# Values estimated by a neural network for real and hypothetical materials (not calculations)

formula & symmetry & system & functional & result \\
\hline
Cs$_3$O$_8$Pa & I$\bar{4}$2m & - & ML-r²SCAN & electronic permittivity by r2SCAN 2.95 \\
MnNiPtZn & F$\bar{4}$3m & - & ML-r²SCAN & formation energy -0.48 eV/atom \\
Y2Sc3Ge4 & Pnma & Ge and Sc on each other's sites, charge: 0 & ML-r²SCAN & energy to exchange two nearby atoms 3.46 eV \\
KSb$_6$U$_2$ & Immm & - & ML-HSE06 & estimated band gap 0.00 eV \\